Surrogate-model predictions

With ML-HSE06, we obtain for a defect pair of a tellurium substitutional and the vanadium interstitial in Si (remark: shallow levels aren't counted) an ε(1+/0) − Ev of 1.05 eV.
Calculations on the N_O-N_i complex in monoclinic ZrO2 with ML-HSE06 (remark: shallow levels aren't counted) yield a transition level above valence band (+6/+4) of 0.81 eV.